Machine-learning estimates, not calculations

Crystal & System & Functional & Migration barrier [eV] \\
\hline
SnO & 0 state of C_O bound to a nearest-neighbour O vacancy, tetragonal & estimated HSE06 & 1.52 \\
hexagonal La2O3 & As_O + V_O complex in the +1 charge state & surrogate r2SCAN & 1.95 \\